Properties predicted by machine learning for real and hypothetical materials (not calculations)

We ran ML-DFT-r2SCAN on the (110) face of tetragonal TcPdGa2 (P4/mmm) and found that its adsorption energy of F by r2SCAN is -0.44 eV.
When orthorhombic CoNiPdO4 (Imma) is calculated with ML-r²SCAN+U (remark: without LO-TO splitting), the highest zone-center phonon is 622 cm-1.
When Y2Ga3PdGe4 (P-4m2) is calculated with ML-DFT-r2SCAN, the plasma frequency is 4.52 eV.
When tetragonal Mg9Sb2PN3 (P4/mmm) (at 300 kelvin) is calculated with ML-DFT-r2SCAN, the isotopically pure lattice thermal conductivity is 6.2 W/(m K).
When the (10-14) face of hexagonal Sr3FeRu2O9 (P63/mmc) is calculated with ML-DFT-r2SCAN, the adsorption energy of H by r2SCAN is -1.30 eV.
When tetragonal NiSi6 (P4/mmm) is calculated with ML-DFT-r2SCAN, the predicted band gap is 0.00 eV.
When the (100) face of triclinic Ba4Sm2GdLu7Sb2O24 (P1) is calculated with ML-DFT-r2SCAN (remark: 4f levels left out), the ionization potential is 4.63 eV.
We ran ML-DFT-r2SCAN on amorphous Si60Al23Ca17 oxynitride with 64% N (remark: a learned potential made the glass) and found that its static dielectric constant is 9.5.
We ran ML-DFT-r2SCAN on the (001) face of tetragonal MoSi (I41/amd) and found that its surface energy is 2.42 J/m2.
We ran ML-DFT-HSE06 on the (010) surface of Al2Si2O7 (C2/m) (from the bulk band edges) and found that its ionization potential is 8.36 eV.
When O vacancy hopping in triclinic NaNiCo3O8 (P-1) (ion charge: -2, path: the easiest) is calculated with ML-HSE06 on a learned potential's paths, the migration barrier is 1.42 eV.
We ran ML-DFT-r2SCAN on the (130) face of orthorhombic TiNiCu (Cmcm) and found that its surface energy is 2.12 J/m2.
When the (110) face of tetragonal Sc3Ru2 (P4/mmm) is calculated with ML-DFT-r2SCAN, the surface energy is 1.65 J/m2.
We ran ML-r²SCAN+rVV10 on amorphous Cr67Si23N10 (at.%, ρ = 2.755 g/cm³) (remark: a learned potential made the glass) and found that its formation energy is 0.18 eV/atom.
We ran ML-DFT-r2SCAN on amorphous ScO0.88N0.41 (remark: a learned potential made the glass) and found that its formation energy is -2.74 eV/atom.
When MnZn45Ga19Si4B6 (R-3m) is calculated with ML-DFT-r2SCAN, the predicted band gap is 0.00 eV.
When the Ni(111)/SrF2(111) interface is calculated with ML-r²SCAN+rVV10 with HSE06 band edges, the electron barrier is 3.50 eV.
When the (010) face of orthorhombic La3TlAgPo2Ru (Pmc21) is calculated with ML-DFT-r2SCAN, the adsorption energy of S by r2SCAN is -2.41 eV.
When the (010) surface of Pb2In2Si2O9 (Pna21) (from the bulk band edges) is calculated with ML-DFT-HSE06, the ionization potential is 7.32 eV.
We ran ML-DFT-r2SCAN on amorphous SiO2–Nb2O5–MgO (75 mol% SiO2, 19 mol% Nb2O5, 6 mol% MgO) (remark: a learned potential made the glass) and found that its static dielectric constant is 7.18.
When amorphous Ge52Si43Na5 oxide is calculated with ML-r²SCAN with HSE06's shift (remark: a learned potential made the glass; this method failed a lab check), the predicted Tauc gap is 5.29 eV.
We ran ML-DFT-r2SCAN on NaLiGeS3 (P21/m) and found that its hole mass is 1.43 m_e.
When CsBaCuO2 (Pnma) is calculated with ML-DFT-r2SCAN, the mean lattice thermal conductivity with one isotope of each element at 300 K by the Boltzmann equation in r2SCAN is 1.29 W/(m K).
We ran ML-DFT-r2SCAN on amorphous HfO2–Al2O3–ZrO2 (69 mol% HfO2, 19 mol% Al2O3, 11.9 mol% ZrO2) (remark: a learned potential made the glass) and found that its static dielectric constant is 16.6.
When R-3m GeSb2Te4(0001)/P4/nmm AgLaOS(001), lattice match 3 is calculated with ML-r²SCAN+rVV10 (remark: this method failed a lab check), the work of separation is 0.78 J/m².
We ran ML-r²SCAN on a learned potential's paths on Ca vacancy hopping in hexagonal Ca2Pd6P3 (P-62m) (path: the easiest) and found that its migration barrier is 1.91 eV.
We ran ML-r²SCAN+rVV10 on I-4 Ni3P(110) on F-43m ScPdSb(100) (remark: this method failed a lab check) and found that its work of separation is 2.06 J/m².
When GaAs0.0625Sb0.9375/InP0.4375Sb0.5625 on GaSb(110) is calculated with ML-HSE06 with spin–orbit coupling (remark: this method failed a lab check), the hole barrier from the first layer into the second is 0.17 eV.
When the (112) face of tetragonal Ru4InMg2Pt (P4/mmm) is calculated with an ML model of the study of adsorption in HSE06 (starting from r²SCAN's structures), the adsorption energy of O by HSE06 is -0.66 eV.
We ran ML-DFT-r2SCAN on tetragonal Nb8V10NiRu (P4/mmm) and found that its formation energy is -0.06 eV/atom.
When LaYAl6 (P-6m2) is calculated with ML-DFT-r2SCAN, the predicted band gap is 0.00 eV.
When a dilute Sc impurity in hexagonal Ag (P63/mmc) is calculated with ML-DFT-r2SCAN, the heat of solution from its element is -0.44 eV.